Estimates for ideal, clean interfaces

Crystal & Theory & Remark & Work of separation [J m-2] \\
\hline
cubic Pb(100) grown on orthorhombic Co$_2$Si(100) & ML-r2SCAN+rVV10 & - & 2.66 \\
Mo(110) deposited on WSi$_2$(101) (molybdenum disilicide structure) & ML-r2SCAN+rVV10 & this method has passed no lab check, and failed one on pairs that react & 4.36 \\
Fm-3m Pt(110) on R-3m YOF(0001) & ML-r2SCAN+rVV10 & this method failed a lab check: work of separation & 0.5 \\
tetragonal CoF$_2$(100) grown on cubic Ge(110) & ML-r2SCAN+rVV10 & - & 1.07 \\
Pnma ZrPtGe(100) on Fd-3m HfW2(100) & ML-r2SCAN+rVV10 & - & 4.09 \\
cubic Co$_2$MnAl(110) grown on cubic Mo(111) & ML-r2SCAN+rVV10 & - & 4.34 \\
orthorhombic ZrGe$_2$(021) grown on orthorhombic TaB(001) & ML-r2SCAN+rVV10 & - & 3.19 \\
Cu(111) on HfN(110) (rock salt structure) & ML-r2SCAN+rVV10 & this method has passed no lab check, and failed one on pairs that react & 3.13 \\
orthorhombic FeAl$_6$(001) grown on orthorhombic AgCu$_2$PS$_4$(010) & ML-r2SCAN+rVV10 & this method failed a lab check: work of separation & 1.5 \\
cubic Sr$_3$SnO(100) grown on orthorhombic IrGe(001) & ML-r2SCAN+rVV10 & - & 2.02 \\
cubic LaNi$_2$(111) grown on hexagonal Cr$_2$AlC(0001) & ML-r2SCAN+rVV10 & - & 3.03 \\
cubic Al(111) grown on monoclinic Ba$_3$As$_{14}$(010) & ML-r2SCAN+rVV10 & this method failed a lab check: work of separation & 0.68 \\
trigonal CaMg$_2$Sb$_2$(0001) grown on tetragonal LaOF(100) & ML-r2SCAN+rVV10 & - & 1.21 \\
NiAl(110) deposited on LaOCl(001) (matlockite structure) & ML-r2SCAN+rVV10 & this method failed a lab check: a work of adhesion's change between two substrates & 0.31 \\
Cmc21 BaMgF4(010) on I4mm BaSrTi2O6(110) [perovskite (100)] & ML-r2SCAN+rVV10 & - & 0.79 \\
Ag(111) on HfC(110) (rock salt structure) & ML-r2SCAN+rVV10 & this method has passed no lab check, and failed one on pairs that react & 2.66 \\
monoclinic CoGe(100) grown on trigonal CaO$_2$H$_2$(0001) & ML-r2SCAN+rVV10 & this method failed a lab check: work of separation & 0.41 \\
orthorhombic Ru$_2$Si(100) grown on tetragonal AlInP$_2$(100) [zincblende (110)] & ML-r2SCAN+rVV10 & this method failed a lab check: work of separation & 3.26 \\
P-3m1 Zr5Te6(11-20) on Pbcn V2C(110) & ML-r2SCAN+rVV10 & - & 2.99 \\
cubic TaC(100) grown on cubic LuMg(110) & ML-r2SCAN+rVV10 & - & 2.72 \\
cubic CoSi$_2$(111) grown on cubic K(100) & ML-r2SCAN+rVV10 & - & 1.15 \\
cubic HfN(100) grown on orthorhombic AlGaN$_2$(010) [wurtzite (10-10)] & ML-r2SCAN+rVV10 & this method failed a lab check: work of separation & 2.64 \\
rhombohedral LaCuO$_3$(01$\bar{1}$2) grown on tetragonal AgAuF$_4$(100) & ML-r2SCAN+rVV10 & this method failed a lab check: work of separation & 1.73 \\
Fm-3m Al(100) on I4/mmm SrGa4(103) & ML-r2SCAN+rVV10 & - & 1.51 \\
tetragonal TeO$_2$(101) grown on rhombohedral ZnGeO$_3$(0001) & ML-r2SCAN+rVV10 & - & 0.93 \\
monoclinic Nb$_2$Se$_3$(10$\bar{1}$) grown on cubic Li(100) & ML-r2SCAN+rVV10 & - & 1.6 \\
cubic SrTiO$_3$(100) grown on orthorhombic Ca$_3$Ti$_2$O$_7$(100) & ML-r2SCAN+rVV10 & - & 2.93 \\
cubic LaCd(111) grown on trigonal Ag$_2$BaS$_2$(0001) & ML-r2SCAN+rVV10 & this method failed a lab check: work of separation & 2.23 \\
hexagonal BN(0001) grown on cubic CdTe(111)A & ML-r2SCAN+rVV10 & - & 0.3 \\
Fm-3m Ag(110) on P-3m1 Ag2F(01-11) & ML-r2SCAN+rVV10 & - & 1.62 \\
P63/mmc Ti2AlC(0001) on Pnma PdSi(011) & ML-r2SCAN+rVV10 & - & 3.95 \\
La(111) deposited on SiC(110) (zinc blende structure) & ML-r2SCAN+rVV10 & this method failed its lab check & 2.95 \\